# ML estimates (not first-principles results)

ML-HSE06 run on LaRh2O4I (space group P4/mmm), (101) surface, from the bulk band edges finished: ionization energy = 5.29 eV
ML-r2SCAN+rVV10 run on CaY2S2Se2 (space group P2/m), (001) surface, from the bulk band edges finished: ionization energy = 4.04 eV